monoclinic ScNi3Re9 (C2/m) was studied in ML-DFT-r2SCAN, where its reflectance at a wavelength of 633 nm equals 61.7 %.